Learned estimates of DFT results for known or invented materials (not first-principles results).

[ML-r2SCAN+rVV10] tetragonal ordered Na₀.₅Li₀.₅AsSe₂ (space group I4̄): electron band mass = 0.6 m0
[ML-hybrid DFT (HSE06)] monoclinic Mg₉Cu₂Zn₄O₁₄ (space group C2/m): ΔH_f = -2.2 eV per atom
[ML-DFT (r2SCAN)] monoclinic ordered Sb₂Te₂.₅Se₂.₅ (space group C2/m): ε_∞ (r2SCAN) = 19
[ML-r2SCAN+rVV10] monolayer MoSSe (S side down) on Ir(110): rigid work of separation = 1.9 J/m^2
[ML-r2SCAN+rVV10] Ag2HgSiTe3Se (space group Cm), neutral Ag vacancy, Ag-rich: E_f = 0.2 eV
[ML-DFT (r2SCAN)] IrSiSe (space group P21/c), at 300 K: phonon thermal conductivity of the isotopically pure crystal = 28 W/(m·K)
[ML-r2SCAN+rVV10] amorphous Mo50Si39Zr11 oxynitride with 47% N (remark: a learned potential made the glass): modulus of elasticity in tension = 132 GPa
[ML-r2SCAN+rVV10] Ta₀.₂₇As₀.₁Se₀.₆₃ glass (remark: a learned potential made the glass): formation energy per atom = -0.7 eV per atom